Estimated by a model fitted to DFT

## P21/m TiS3(001) on F-43m CdSe(110)
ML-r²SCAN+rVV10 results
ideal work of separation (W<sub>sep</sub>): 0.2 J/m²